# A fitted model's guesses for possibly hypothetical materials (not first-principles results)

LiPdF4 [C2/c] by ML-r2SCAN => estimated energy gap 1.05 eV
K (110) on orthorhombic perovskite-type LaScO3 (010) by ML-r²SCAN+rVV10 with HSE06 band edges => Schottky barrier to the conduction band 1.96 eV
intermetallic Mn4CuAl5 [#123], (105) face by ML-r2SCAN => surface energy per unit area 1.54 J/m2
Cs2Se3 (010)/InF3 (0001) interface by ML-r²SCAN+rVV10 (remark: this method failed a lab check) => W_sep 0.67 J/m2
Mo4Ga3AlP4Te4 [R3m], carriers: both by ML-HSE06 with spin-orbit coupling where it matters => electron effective mass 0.53 m_0
LiMg2PtH7 [P63/mmc], H vacancy by ML-r²SCAN with HSE06 band edges (remark: further charges may be stable) => (+/0) level relative to the valence band maximum 2.29 eV
BaCaSiO4 [#19] by ML-HSE06 => ion-clamped dielectric constant 3.08
Li2Sr2AsP [#187], temperature: 300 by ML-r2SCAN => directionally averaged lattice thermal conductivity κl at room temperature for a monoisotopic composition (Peierls–Boltzmann equation, r2SCAN) 3.13 W/m·K